Surrogate-model predictions

m-hafnium oxide, interstitial N neighboring an Y-on-Hf substitution (N_i–Y_Hf)
functional: surrogate HSE
pair binding energy (positive if bound) for Y_Hf′ + N_i′ -> (Y_Hf-N_i)′′: -0.04 eV

4H-SiC in P63mc, C on Si's site next to interstitial K
functional: ML-estimated HSE
pair binding energy (positive if bound) for C_Si^× + K_i^• + 2 e⁻ -> (C_Si-K_i)′: 0.81 eV